Estimated by a model fitted to DFT

Within surrogate HSE06, the (Naᵢ–Kᵢ) defect complex in diamond cubic Si (remark: shallow levels aren't counted) is found to have an E(+2/+1) - E_VBM of 1.12 eV.